Machine-learning estimates, not calculations

Compound & Method & Remark & Work of separation [J/m²] \\
\hline
cubic YbIn(110)/orthorhombic Ca$_3$Ti$_2$O$_7$(100) interface & surrogate r²SCAN+rVV10 & this method failed a lab check: work of separation & 1.06 \\
I41/a CaZnF4(112) on I41/amd ThSiO4(100) & surrogate r²SCAN+rVV10 & - & 1.49 \\